Formula; Method; Remark; n-type Schottky barrier [eV]
hexagonal Mg(0001)/tetragonal Bi₂O₂Te(103); ML-r2SCAN+rVV10 with HSE06 band edges; this method failed a lab check; -0.6
Pm-3m RuAl(100) on P21/m ZrSe3(001); ML-r2SCAN+rVV10 with HSE06 band edges; this method failed a lab check; 0.0
tetragonal Mn₃Ga(001)/tetragonal Sr₄As₂O(001); ML-r2SCAN+rVV10 with HSE06 band edges; this method failed a lab check; 0.1
tetragonal Ta₂Si(101)/monoclinic As₂Se₃(010); ML-r2SCAN+rVV10 with HSE06 band edges; this method failed a lab check; 1.3